Surrogate-model predictions

Q: What does surrogate r2SCAN+rVV10 give for tetragonal TiAlN2(110) [rock salt (100)] on fcc Cu(110)?
A: The work of separation is 1.9 J/m².

Task: estimate the surrogate r2SCAN+rVV10 result for La(111) on NbC(001) (rock salt structure) (remark: this method has passed no lab check, and failed one on pairs that react).
Answer: work of separation 2.5 J/m²